Pt(001) on NbC(001) (rock salt structure); ML-r²SCAN+rVV10 (remark: this method failed a lab check); separation work: 3.49 J m⁻²
AlGaSb$_2$(110) covered by TaIr$_3$; ML-r²SCAN with HSE06 band edges (remark: this method failed a lab check); E$_c$ − E$_F$ at the interface: 0.46 eV
PbBi$_4$Ge$_5$O$_{18}$ (Pm, #6), Bi vacancy (VBi); ML-r²SCAN+rVV10 with HSE06 band edges (remark: further charges may be stable); acceptor ionization energy (0/-): 1.41 eV
BAlO$_3$ (Pnma, #62); ML-DFT (r2SCAN); α$_V$/3 at 300 K: 5.9 ×10⁻⁶ K⁻¹